crystal  symmetry  case  functional  remark  result
GaCuO₃  R3̄  -  ML-r2SCAN meta-GGA  without LO-TO splitting  highest zone-center phonon 649 cm-1
Ir2Al3  F-43m  -  ML-r²SCAN+rVV10  -  estimated band gap 0.00 eV
LaAlO₃(101̄0) (rhombohedral perovskite structure) with a Ni(111) overlayer  -  -  ML-r²SCAN+rVV10 with HSE06 band edges  -  electron barrier 2.02 eV
BiSF  Pnma  -  ML-HSE06 hybrid DFT  -  estimated band gap 2.62 eV
Al₀.₅Ga₀.₅N/In₀.₁₂₅Al₀.₁₂₅Ga₀.₇₅N heterostructure, (0001) orientation, at the in-plane lattice constant of In₀.₂₅Al₀.₁₂₅Ga₀.₆₂₅N  -  -  ML-HSE06 with spin–orbit coupling  this method failed a lab check  hole barrier from the first layer into the second -0.20 eV
MoLaO₄  C2/c  -  ML-G0W0 with spin-orbit coupling  -  estimated band gap 1.55 eV
C₁₀H₁₂PN₆S₂  P2₁/c  -  ML-r²SCAN+rVV10  -  hole mass 6.8 m_e
TaZrYN₄  Pnma  -  ML-HSE06 hybrid DFT  -  estimated band gap 1.73 eV
Te₇₈Ge₂₂ glass  -  -  an ML model of a learned potential  -  density 5.37 g/cm³
Ce2PRu  P21/c  -  ML-r2SCAN meta-GGA  -  bulk modulus 80 GPa
Ta₇NdS₁₉  P1  temperature: 300  ML-r2SCAN meta-GGA  -  mean lattice thermal conductivity with one isotope of each element at 300 K by the Boltzmann equation in r2SCAN 2.59 W/(m K)
BiZr₂Hf  I4̄  -  ML-r2SCAN meta-GGA  -  bulk modulus 102 GPa
amorphous B44Ge30Hf26 oxide  -  -  ML-r²SCAN+rVV10  a learned potential made the glass  formation energy -2.57 eV/atom
FeMnCrCaO₆  Pc  (010) surface plane  an ML model of the study of adsorption in HSE06+D4 (starting from r²SCAN's structures)  -  adsorption energy of H by HSE06+D4 -1.71 eV
SmAsO₄  P3₁21  -  ML-HSE06 hybrid DFT  -  electronic permittivity 3.23
Bi₃Mg₆O  Cmc2₁  -  ML-HSE06 hybrid DFT  -  estimated band gap 0.00 eV
YNbO₄(010) [C2/c]/Ru(0001) [P6₃/mmc] interface  -  -  ML-r²SCAN+rVV10  this method failed a lab check  work of separation 1.56 J/m²
P4/mmm MnPt(110) on Imma MgB7(011)  -  -  ML-r²SCAN+rVV10 with HSE06 band edges  this method failed a lab check  electron barrier 1.22 eV
Se₅₃S₃₀Ge₁₇ glass  -  -  ML-r²SCAN with HSE06's shift  a learned potential made the glass; this method failed a lab check  estimated Tauc gap 1.90 eV
InAs  F4̄3m  neutral As vacancy defect (Vac(As)), As-rich growth conditions  ML-r2SCAN meta-GGA  -  formation energy 2.71 eV
S₅₆Ge₂₅Se₁₉ glass  -  -  ML-r²SCAN+rVV10  a learned potential made the glass  density 2.93 g/cm³
ScSmO₃  Pm3̄m  Vac(Sm) migration, ion charge: 3, path: the easiest  ML-HSE06 on a learned potential's paths  -  migration barrier 2.72 eV
SnO  Pmn2₁  (130) surface plane, from the bulk band edges  ML-HSE06 hybrid DFT  -  ionization potential 5.28 eV
MoW/a-HfSiO₄ stack  -  -  ML-r2SCAN meta-GGA  a learned potential made the glass  unrelaxed work of separation 1.75 J/m²